Estimates for ideal, clean interfaces

I4/mmm In(101) on a P4/mmm NbRu(101) substrate by ML-estimated r²SCAN+rVV10 → work of separation 2.82 J/m²